Machine-learning estimates, not calculations

When a Co$_2$MnSi(211)/Ru(0001) stack is calculated with estimated r²SCAN+rVV10, the work of separation is 4.59 J m-2.

We ran estimated r²SCAN+rVV10 on a PrHg(110)/MgAu(100) stack and found that its work of separation is 2.07 J m-2.

When a HoHg(100)/CaTiO$_3$(100) stack is calculated with estimated r²SCAN+rVV10 (remark: this method failed a lab check: work of separation), the work of separation is 2.44 J m-2.

When a Nb$_3$Ge(111)/Bi$_2$Ru$_2$O$_7$(111) stack is calculated with estimated r²SCAN+rVV10, the work of separation is 3.89 J m-2.

When Ag(001) on RuO2(110) (rutile structure) is calculated with estimated r²SCAN+rVV10 (remark: this method has passed no lab check, and failed one on pairs that react), the work of separation is 1.53 J m-2.

When a ZrSi(010)/Cu(110) stack is calculated with estimated r²SCAN+rVV10, the work of separation is 2.77 J m-2.

We ran estimated r²SCAN+rVV10 on a Mo$_2$N(001)/PaN(111) stack and found that its work of separation is 4.35 J m-2.

We ran estimated r²SCAN+rVV10 on a Ni$_2$B(110)/CdSnAs$_2$(110) stack (remark: this method failed a lab check: work of separation) and found that its work of separation is 2.73 J m-2.

We ran estimated r²SCAN+rVV10 on a CaSO$_4$(100)/YVO$_4$(100) stack and found that its work of separation is 1.19 J m-2.

When a monoclinic HfZrO$_4$(001) [ferroelectric hafnia (100)]/c-BN(100) stack is calculated with estimated r²SCAN+rVV10, the work of separation is 5.08 J m-2.

When a LiTl(110)/Sb$_2$TeSe$_2$(0001) stack is calculated with estimated r²SCAN+rVV10 (remark: this method failed a lab check: work of separation), the work of separation is 0.57 J m-2.

When a Ti$_2$GaC(0001)/BaCu$_2$Se$_2$(100) stack is calculated with estimated r²SCAN+rVV10 (remark: this method failed a lab check: work of separation), the work of separation is 3.37 J m-2.

When Zn(0001) on V2C(110) (ζ-Fe2N structure) is calculated with estimated r²SCAN+rVV10 (remark: this method has passed no lab check, and failed one on pairs that react), the work of separation is 3.14 J m-2.

We ran estimated r²SCAN+rVV10 on a Ti$_8$C$_5$(01$\bar{1}$2)/YPt$_2$(100) stack and found that its work of separation is 3.05 J m-2.

We ran estimated r²SCAN+rVV10 on Fm-3m Al(110) on R-3c GaF3(10-14) (remark: this method failed a lab check: work of separation) and found that its work of separation is 1.72 J m-2.

When a Cr$_2$AlC(0001)/BaMg$_2$Bi$_2$(10$\bar{1}$1) stack is calculated with estimated r²SCAN+rVV10 (remark: this method failed a lab check: work of separation), the work of separation is 1.69 J m-2.

We ran estimated r²SCAN+rVV10 on Sr(001) on RhSi(001) (FeSi structure) (remark: this method has passed no lab check, and failed one on pairs that react) and found that its work of separation is 2.06 J m-2.

We ran estimated r²SCAN+rVV10 on a TiRu(111)/TaN(11$\bar{2}$0) [P$\bar{6}$m2] stack and found that its work of separation is 4.01 J m-2.

We ran estimated r²SCAN+rVV10 on a V$_3$Si(100)/monoclinic MoO$_2$(010) stack and found that its work of separation is 2.89 J m-2.

We ran estimated r²SCAN+rVV10 on a MgB$_9$N(10$\bar{1}$1)/SrWO$_4$(101) stack and found that its work of separation is 1.24 J m-2.

When Pbam Ru5Si3(100) on P63/mmc Co(10-10) is calculated with estimated r²SCAN+rVV10, the work of separation is 4.49 J m-2.

When a HfSi(210)/Pd$_4$Se(001) stack is calculated with estimated r²SCAN+rVV10, the work of separation is 4.2 J m-2.

We ran estimated r²SCAN+rVV10 on a Li$_2$S(110)/SnO$_2$(100) stack and found that its work of separation is 0.83 J m-2.

We ran estimated r²SCAN+rVV10 on a Rb$_2$PbCl$_6$(111)/tetragonal HfO$_2$(101) stack and found that its work of separation is 0.46 J m-2.

We ran estimated r²SCAN+rVV10 on Fm-3m ScB12(110) on Im-3m Na(111) and found that its work of separation is 1.71 J m-2.

When a BaMoO$_3$(110)/CoF$_2$(100) stack is calculated with estimated r²SCAN+rVV10 (remark: this method failed a lab check: work of separation), the work of separation is 1.89 J m-2.

When a DyH$_2$(111)/NaMgAs(001) stack is calculated with estimated r²SCAN+rVV10 (remark: this method failed a lab check: work of separation), the work of separation is 0.46 J m-2.

We ran estimated r²SCAN+rVV10 on a Ge(100)/ZnAl$_2$Te$_4$(100) stack and found that its work of separation is 0.94 J m-2.

When a VFeSb(100)/Ba$_2$MgWO$_6$(100) stack is calculated with estimated r²SCAN+rVV10, the work of separation is 2 J m-2.

When a Ti$_3$SiC$_2$(0001)/4H SiC(0001)A stack is calculated with estimated r²SCAN+rVV10 (remark: this method failed a lab check: work of separation), the work of separation is 5.38 J m-2.

When a Co$_2$Si(100)/ThTe(110) stack is calculated with estimated r²SCAN+rVV10, the work of separation is 3.59 J m-2.

We ran estimated r²SCAN+rVV10 on Pn-3m Ag2O(110) on Pnma Ca3AsN(100) and found that its work of separation is 2.41 J m-2.